Predictions of a model fitted to DFT for real and hypothetical materials (not calculations)

With ML-r2SCAN+rVV10, we obtain for an YN (100) [Fm-3m]/CuAlS2 (103) [I-42d] junction (remark: this method failed a lab check) a work of separation of 1.00 J/m².
With ML-r2SCAN+rVV10, we obtain for a Co2MnGa (100) [Fm-3m]/CaZrO3 (001) [Pnma] junction (remark: this method failed a lab check) a work of separation of 1.85 J/m².
With ML-r2SCAN+rVV10, we obtain for a ScNiSb (100) [F-43m]/Cu2CdGeSe4 (001) [I-42m] junction (remark: this method failed a lab check) a work of separation of 1.63 J/m².
Calculations on P3121 GeO2(01-11) on P4/nmm BiOI(001) with ML-r2SCAN+rVV10 (remark: this method failed a lab check) yield a work of separation of 0.25 J/m².
Calculations on an YB2 (11-20) [P6/mmm]/V2O5 (001) [P2_1/m] junction with ML-r2SCAN+rVV10 (remark: this method failed a lab check) yield a work of separation of 3.36 J/m².
With ML-r2SCAN+rVV10, we obtain for a TaP (001) [I4_1md]/Cu2ZnSiTe4 (001) [I-42m] junction (remark: this method failed a lab check) a work of separation of 2.64 J/m².
With ML-r2SCAN+rVV10, we obtain for a PtCoO2 (0001) [R-3m]/Ti3O (0001) [P-31c] junction (remark: this method failed a lab check) a work of separation of 6.96 J/m².
Calculations on a Cr3C2 (001) [Pnma]/AgLaOS (102) [P4/nmm] junction with ML-r2SCAN+rVV10 (remark: this method failed a lab check) yield a work of separation of 2.14 J/m².
Calculations on a BaF2 (110) [Fm-3m]/CdP2 (100) [Pna2_1] junction with ML-r2SCAN+rVV10 (remark: this method failed a lab check) yield a work of separation of 0.48 J/m².
Calculations on a MgB2 (10-10) [P6/mmm]/InGaSb2 (100) [P-4m2] [zincblende (110)] junction with ML-r2SCAN+rVV10 (remark: this method failed a lab check) yield a work of separation of 1.67 J/m².
With ML-r2SCAN+rVV10, we obtain for a NbTe4 (100) [P4/mcc]/FeSn (0001) [P6/mmm] junction (remark: this method failed a lab check) a work of separation of 1.38 J/m².
With ML-r2SCAN+rVV10, we obtain for Fm-3m SrF2(111) on Fm-3m Tl2PtCl6(111) (remark: this method failed a lab check) a work of separation of 0.31 J/m².